Surrogate-model predictions

m-HfO2, (Na_Hf–Te_O) defect complex
functional: ML-estimated HSE06
complex binding energy for Fermi level at the host's own trapped hole's level (positive if bound): 3.25 eV

hexagonal GaN, (Mo_Ga–Y_Ga) defect complex
functional: surrogate HSE06
complex binding energy for (Mo_Ga–Y_Ga)⁺² formed from Mo_Ga⁺² + Y_Ga⁰ (positive if bound): 0.15 eV

θ-Al2O3, (Ca_Al–Mg_Al) defect complex
functional: ML-HSE06
complex binding energy for (Ca_Al–Mg_Al)⁻¹ formed from Ca_Al⁰ + Mg_Al⁻¹ (positive if bound): 0.31 eV

3C-SiC (F-43m), Al on Si's site next to La on Si's site
functional: estimated HSE06
complex binding energy for neutral pair from neutral constituents (positive if bound): 0.83 eV

beta-Ga2O3 (#12), (Re_Ga–N_i) defect complex
functional: ML-HSE06
complex binding energy for neutral pair from neutral constituents (positive if bound): 1.92 eV